Zr4Pt2H (space group No. 227) was studied in ML-r2SCAN meta-GGA, where its Debye-averaged speed of sound equals 2.61 km s⁻¹.
Na(i) in ordered Sn0.75Ge0.25O2 (space group No. 71) was studied in ML-r²SCAN, against HSE06's band edges, where its ionization energy of the deepest defect level, measured from the nearer band edge equals 0.246 eV.
Ti3Ni4As4 (space group No. 6) was studied in ML-r2SCAN meta-GGA, where its maximum spin moment within an atomic sphere equals 0.37 Bohr magnetons.
Within ML-r2SCAN meta-GGA, Ca5OTe4 (space group No. 139) is found to have an elastic constant C66 of 52.7 GPa.
Within ML-r2SCAN meta-GGA, CaRh2Sn2 (space group No. 139) is found to have a plasmonic quality factor −ε1/ε2 at 633 nm of 0.11.
Ag2TlAsS4 (space group No. 121) was studied in ML-r²SCAN shifted to the HSE06 gap, where its absorption threshold for vertical transitions at α = 10 μm⁻¹ equals 2.50 eV.
Within ML-r2SCAN meta-GGA, Ti3Al3Bi4Sb4Pt4Au4 (space group I-42m) is found to have a highest thickness-shear piezoelectric coupling K² of 0.7 %.
Nb4AlFePd2 (space group P4/mmm) was studied in ML-r2SCAN meta-GGA, where its elastic constant C13 equals 152 GPa.